# A fitted model's guesses for possibly hypothetical materials (not simulated directly)

triclinic C11H15ClN2O3S [P-1] was studied in ML-HSE06, where its estimated band-gap energy equals 4.36 eV.

Within ML-HSE06, hexagonal IrCo3 [P63/mmc] is found to have an estimated band-gap energy of 0.00 eV.